Estimated by a model fitted to DFT

When the +1 state of diffusing Cr interstitials in zinc-blende CdTe is calculated with ML-predicted r2SCAN, the migration barrier is 0.48 eV.
When carbon migration by the interstitial mechanism in Al2O3 (C2/m) (θ-phase, charge 0) is calculated with estimated r2SCAN, the migration enthalpy is 1.55 eV.